About these data: all values are estimated by a machine-learned model of the named method and are neither calculated nor measured. Some random noise has been added.

This section concerns Pt(001)/Li-terminated LiAlO2(101) with 1.3e15 Cl atoms per square centimetre between film and substrate (remark: not checked against measurements), whose work of separation (relaxed separated slabs minus the joined interface, per unit area, with the impurity on its preferred side) in ML-estimated r2SCAN meta-GGA is 0.7 J m⁻².
For the Sb2V cluster in α-Ge after capturing a single Mn interstitial, the ML-estimated HSE06 hybrid DFT sequential binding energy (energy with which the preformed neutral cluster holds one further neutral interstitial) is 2.8 eV.
Result for aluminum in an interstitial position next to gold in an interstitial position in diamond-cubic Ge (Fd3̄m), ML-estimated HSE06 hybrid DFT level, E_bind (neutral defects, energy cost of separating the pair): 1.4 eV.
For reference, the ML-estimated HSE06 hybrid DFT binding energy (energy released when two neutral defects form a neutral pair) for a pair of adjacent defects in ML MoTe2 comprising Na substituting for Te and the vanadium adatom is 0.8 eV.
Using ML-estimated HSE06 hybrid DFT, we find that the pairing energy (neutral pair from neutral constituents, positive means attraction) for the complex formed by a hafnium interstitial and a chlorine interstitial (Hf_i–Cl_i) in germanium is 0.8 eV.
The ML-estimated r2SCAN meta-GGA value of the segregation energy per dopant atom for an interstitial Mo atom at the boundary between Si(100) and a film of YGe (CrB type) (remark: an idealized interface) is -1.39 eV.
In the case of the ZrN/Ge(100) interface with As substituting for Ge (remark: an idealized interface), the segregation energy (minimum dopant energy over interface sites minus its energy within the semiconductor) from ML-estimated r2SCAN meta-GGA is about -1.5 eV.
Note on the interface between In(101) and HfN(001) containing 1.3e15 atoms/cm² of F (remark: not checked against measurements): film-substrate work of separation (including relaxation, with the impurity remaining on the surface where it is more stable) with ML-estimated r2SCAN meta-GGA is about 0.3 J m⁻².
The best-site segregation energy for an interstitial C atom at the plane of contact between Ir2Si and Ge(111) (remark: an idealized interface), according to ML-estimated r2SCAN meta-GGA, is about -1.9 eV.
For reference, the ML-estimated HSE06 hybrid DFT E_bind (positive if bound) for neutral pair from neutral constituents for the Va_O–Na_i complex in α-quartz GeO2 is 2.31 eV.
The pair binding energy (neutral defects, energy released on pairing) that ML-estimated HSE06 hybrid DFT assigns to a Cr–Ga defect pair (Cr_i–Ga_Zn) in zinc-blende ZnS is 0.7 eV.
Here the Eb (neutral defects, > 0 is attractive) for the W_i–Hf_Ge pair in zinc-blende Si0.5Ge0.5 (F-43m, ordered arrangement of the alloy atoms) is given by ML-estimated HSE06 hybrid DFT as about 1.28 eV.
